Rough figures, taken from calculations and perturbed at random

approximate HSE06 predicts that Cl_int [+1] in θ-Al2O3 has a migration barrier (along [0 1 0]) of 0.11 eV. approximate HSE06 gives the Ba_Hf-Ta_Hf complex in monoclinic HfO2 (remark: the host may rearrange around Ba_Hf–Ta_Hf(+1); the host may rearrange around Ba_Hf(0)) a binding energy associated with Ba_Hf(0) + Ta_Hf(+1) → Ba_Hf–Ta_Hf(+1) of 0.22 eV. approximate HSE06 gives Zn on Ga's site next to interstitial Ga in wurtzite GaN [P63mc] (remark: Zn_Ga–Ga_i(+2) has rearranged away from the named sites) an association energy for Zn_Ga(-1) + Ga_i(+3) → Zn_Ga–Ga_i(+2) of 3.44 eV. approximate HSE06 predicts that one As atom in place of a host Si atom in the first coordination shell of Be on the Si sublattice in 4H-SiC [P63mc] has a transition level above valence band (0/-1) of 0.93 eV.